amorphous Se-Sb-Ge-Ga (26 at.% Sb, 16 at.% Ge and 11 at.% Ga, balance Se) / ML-r²SCAN+D3 (remark: a learned potential made the glass) / energy of formation (E_form): -0.21 eV per atom
PbSi2O6 (P-31m) / ML-r²SCAN+rVV10 / G: 140 GPa
YbMn4Se8 (R-3m) / ML-HSE06 hybrid DFT / estimated energy band gap: 0.00 eV
Cs6Y4Np2GeS13 (C2/c) / ML-r²SCAN+rVV10 / G: 25.8 GPa